At the ML-HSE06 with spin–orbit coupling level, an In0.125Ga0.875As0.25Sb0.75/In0.1875Al0.8125As0.125Sb0.875 heterostructure, pseudomorphic on In0.3125Ga0.6875Sb(001) (remark: this method failed a lab check) shows an electron barrier from the first layer into the second of 0.93 eV.
At the ML-r2SCAN+rVV10 with HSE06 band edges level, HfSiO4 (101) with a Zn (0001) overlayer shows an electron barrier of 3.27 eV.
At the ML-r2SCAN meta-GGA level, SnSbO4 (I4_1md) (remark: without LO-TO splitting) shows a highest zone-center phonon of 702 cm-1.
According to ML-r2SCAN+rVV10, the (10-14) surface of Zr2FN (R-3m) has a work function of 2.86 eV.
According to ML-r2SCAN meta-GGA, the (411) surface of HfFe4P12 (Im-3) has a work function of 4.77 eV.
According to ML-r2SCAN+rVV10, NbSe4I (2L) (remark: this method failed a lab check) has a work of separation of 0.269 J/m².
At the ML model of the study of adsorption in HSE06+D4 (starting from r2SCAN's structures) level, the (103) surface of TaFe3 (Pmm2) shows an adsorption energy of H by HSE06+D4 of -1.03 eV.
According to ML-HSE06 with spin–orbit coupling, an In0.8125Ga0.1875As0.875P0.125/In0.5Al0.5As0.75Sb0.25 heterostructure, pseudomorphic on InP(110) (remark: this method failed a lab check) has an electron barrier from the first layer into the second of 0.64 eV.
According to ML-r2SCAN meta-GGA, RbKFe4S6 (Amm2) has an electronic permittivity of 5.91.
According to ML-r2SCAN meta-GGA, NbCoAg2 (P4/mmm) has a formation energy of 0.17 eV/atom.
According to ML-r2SCAN meta-GGA, a-HfO2 with a Ru3Mg metal gate (remark: a learned potential made the glass; this method failed a lab check) has an effective work function of 3.62 eV.
At the ML-r2SCAN+rVV10 with HSE06 band edges level, single-layer SnSe/Cu3Au (111) (remark: this method failed a lab check) shows an electron barrier of 0.81 eV.
According to ML-r2SCAN meta-GGA, amorphous W0.57La0.36Al0.07O2.35 (remark: a learned potential made the glass) has a static dielectric constant of 13.3.
At the ML-r2SCAN with hybrid band edges level, the a-La0.8Mg0.2O1.4–single-layer WSe2 interface (remark: a learned potential made the glass; this method failed a lab check) shows an electron barrier of 3.08 eV.
At the ML-r2SCAN meta-GGA level, Li2Mg2InAlTe6 (C2) shows a mean lattice thermal conductivity with one isotope of each element at 300 K by the Boltzmann equation in r2SCAN of 4.1 W/(m K).
According to ML-r2SCAN meta-GGA, (Ac,Zr)Ox-inserted amorphous SiO2/HfO2 (inserted cations: 75% Ac, 25% Zr) (remark: a learned potential made the glass; this method failed a lab check; the HfO2 is largely crystalline) has a threshold shift of -0.507 V.